| Crystal | Symmetry | Theory | Separation of the two highest valence bands in the VBM spin channel [eV] |
|---|---|---|---|
| Ca2MnBr6 | P-31m, #162 | ML-r²SCAN+U+rVV10 | 0.020 |
| ErCrSbO6 | Cc, #9 | ML-r²SCAN+U | 0.006 |
| CaTaCo2N7 | P6_3mc, #186 | ML-DFT-r2SCAN | 0.019 |
| RaCoF6 | C2/m, #12 | ML-r²SCAN+U | 0.070 |
| KCuCrF6 | P2_1/c, #14 | ML-r²SCAN+U | 0.001 |
| VO(AsO3) | P2_1/c, #14 | ML-r²SCAN+U | 0.004 |
| Fe2ScO2(LaO3) | Pbam, #55 | ML-r²SCAN+U | 0.000 |
| Sr2MnSe2F2 | P-4m2, #115 | ML-DFT-r2SCAN | 0.013 |